| Crystal | Space group | Method | Conduction-band effective mass [m_e] |
|---|---|---|---|
| triclinic C24H27N3O8TeZn | P1, triclinic | ML-r2SCAN+rVV10 | 8.0 |
| rhombohedral CrS3Sn | R-3, rhombohedral | ML-HSE06 with spin-orbit coupling where it matters, over all directions | 0.87 |
| trigonal Na3O8V3 | P-3, trigonal | ML-r2SCAN+U | 11.3 |
| orthorhombic FrHfKO3 | Cmcm, orthorhombic | ML-r²SCAN | 0.41 |
| cubic AsIrS | P213, cubic | ML-r²SCAN | 0.76 |
| tetragonal DyS4Sc | I4122, tetragonal | ML-r2SCAN+U | 0.60 |
| Na4Hf2H3IO7 | P-1 | ML-r²SCAN | 1.04 |
| tetragonal CaNbO6VZn | I-4, tetragonal | ML-r2SCAN+U | 1.95 |
| Zn3PBr2Cl | Pm | ML-r2SCAN+rVV10 | 0.264 |
| Ca2KCuF8 | P-1 | ML-r²SCAN | 13.3 |
| orthorhombic As2GaKRb2 | Ibam, orthorhombic | ML-r2SCAN+rVV10 | 0.173 |
| tetragonal O4Rb2SnSr | I-4, tetragonal | ML-r²SCAN | 0.46 |
| triclinic C6H12Br2GeSe2 | P-1, triclinic | ML-r2SCAN+rVV10 | 1.49 |
| SrMn2Cl6 | C2/m | ML-r2SCAN+rVV10 | 2.19 |
| orthorhombic AcBi2BrO4 | Fdd2, orthorhombic | ML-r²SCAN | 0.33 |
| orthorhombic AgMoNaO4 | Imma, orthorhombic | ML-r²SCAN | 2.43 |
| triclinic Mn2O30Pr5Sr6Tl4V3 | P-1, triclinic | ML-r²SCAN | 3.4 |
| monoclinic BF4Fr | C2/c, monoclinic | ML-r²SCAN | 0.52 |
| monoclinic NpS6Sc2Tl2 | C2/c, monoclinic | ML-r2SCAN+rVV10 | 5.1 |
| rhombohedral AlF10LiMgNi2 | R3, rhombohedral | ML-r2SCAN+U | 30 |
| monoclinic Ga2MnNiO6 | P21/c, monoclinic | ML-r2SCAN+U | 2.9 |
| triclinic H12InIr2Na2Pb | P-1, triclinic | ML-r²SCAN | 0.72 |
| Bi3B33H24SeBr13 | P21 | ML-r2SCAN+rVV10 | 2.30 |
| orthorhombic C4Fe2K6O16S | Fddd, orthorhombic | ML-r2SCAN+U | 16.7 |